an ML model of a dielectric-dependent hybrid + SOC predicts that the β-Al0.5In0.5GaO3/β-Al1.25Ga0.75O3 heterojunction grown on β-Al0.25Ga1.75O3(001) (remark: this method failed a lab check) has a valence-band edge of β-Al0.5In0.5GaO3 above that of β-Al1.25Ga0.75O3 of 0.47 eV. an ML model of a dielectric-dependent hybrid + SOC gives the β-Al1.5Ga0.5O3/β-Ga2O3 heterojunction grown on β-Ga2O3(001) (remark: this method failed a lab check) a valence-band edge of β-Al1.5Ga0.5O3 above that of β-Ga2O3 of -0.26 eV.